Estimates for ideal, clean interfaces

Formula & Functional & Remark & Work of separation [J/m^2] \\
\hline
P4/nmm TaMoN(001) on I4/mcm Ta2Ni(211) & ML-estimated r2SCAN+rVV10 & - & 3.03 \\
Pnma ZrGe(010) on Fm-3m Rh(111) & ML-estimated r2SCAN+rVV10 & - & 4.17 \\
tetragonal tin(101) on top of tetragonal Ba$_2$ZrO$_4$(110) & ML-estimated r2SCAN+rVV10 & this method failed a lab check: work of separation & 0.77 \\
I4/mmm Pt2Si(112) on F-43m CuI(100) & ML-estimated r2SCAN+rVV10 & this method failed a lab check: work of separation & 1.02 \\
tetragonal molybdenum disilicide (101) on top of tetragonal CuAu(101) & ML-estimated r2SCAN+rVV10 & - & 2.94 \\
cubic lutetium monosulfide (100) on top of cubic LaNi$_2$(111) & ML-estimated r2SCAN+rVV10 & - & 1.34 \\
palladium(111) bonded to platinum silicide (011) & ML-estimated r2SCAN+rVV10 & this method has passed no lab check, and failed one on pairs that react & 3.69 \\
brownmillerite barium indate (100) on top of rhombohedral RbTmO$_2$(0001) & ML-estimated r2SCAN+rVV10 & - & 0.64 \\